Neural-network predictions for materials that may not exist (not simulated directly)

CsSbAs (space group Fmmm), (113) surface by ML-r2SCAN+rVV10 -> tensile surface stress averaged over directions 0.13 N/m
CaV₂Ga₃(130) (space group Cmcm, no. 63) by ML-r2SCAN -> tensile surface stress averaged over directions 0.93 N/m
NbPTe (space group Immm), (001) surface by ML-r2SCAN -> tensile surface stress averaged over directions 1.80 N/m
ZnMnP2O7 (space group P-1), (122) surface by ML-r2SCAN+U -> tensile surface stress averaged over directions 1.81 N/m